Crystal & Method & Remark & Valence band lineup (LaYO₃ measured from LaInO₃) [eV] \\
\hline
LaYO₃/LaInO₃ heterojunction (substrate: SrSnO₃(001)) & an ML model of a dielectric-dependent hybrid with spin–orbit coupling & this method failed a lab check & -0.21 \\